# Estimates from a network trained on simulations (not first-principles results)

| Compound | Symmetry | Theory | Intraband plasma frequency [eV] |
|---|---|---|---|
| Al2GePd8 | C2/m, no. 12 | ML-r²SCAN | 4.89 |
| GaIn8Y10 | I4/mmm, no. 139 | ML-r²SCAN | 2.66 |
| Mg4Nb6Cr2Ru5 | Fm-3m | ML-r²SCAN | 2.27 |
| Al5IrLaPt | Imm2, no. 44 | ML-r²SCAN | 4.63 |
| La6Ru2Sn | C2/m | ML-r²SCAN | 2.45 |
| C6HfMo5 | C2/m, no. 12 | ML-r²SCAN | 4.53 |
| CrIr2Zn | Cm, no. 8 | ML-r²SCAN | 2.88 |
| Au3BaPd2 | P6/mmm, no. 191 | ML-r²SCAN | 4.55 |
| Cr12GeAu3 | I41/amd | ML-r²SCAN | 2.09 |
| Ca4MgPb3 | Im-3m, no. 229 | ML-r²SCAN | 4.21 |
| Au3Hf2Y5Zn4 | P-3m1, no. 164 | ML-r²SCAN | 2.41 |
| AlRh2Y | P63/mmc, no. 194 | ML-r²SCAN | 3.57 |
| Ag8Al2IrPtSc | F-43m, no. 216 | ML-r²SCAN | 4.03 |
| GaMgPd5PtRuZn5 | R3m, no. 160 | ML-r²SCAN | 4.96 |
| Au2BiTe2 | P63/mmc, no. 194 | ML-r2SCAN+rVV10 | 4.27 |
| SnTeTm2 | I41/amd, no. 141 | ML-r²SCAN | 2.15 |
| ScPt3In2 | Cmmm | ML-r²SCAN | 5.10 |
| AlPt4Zr5 | P4/mmm, no. 123 | ML-r²SCAN | 4.84 |
| GaScY3Zn | Pmmn, no. 59 | ML-r²SCAN | 2.05 |
| Co9HoMg2 | Pmmn, no. 59 | ML-r²SCAN | 3.57 |
| La3Pd8Y | R3m, no. 160 | ML-r²SCAN | 2.58 |
| Al3TiZr4 | P2/c, no. 13 | ML-r²SCAN | 1.88 |
| Ag2AuPd5 | P42mc, no. 105 | ML-r²SCAN | 5.33 |
| LaAu2ZnGa | I-4m2 | ML-r²SCAN | 5.25 |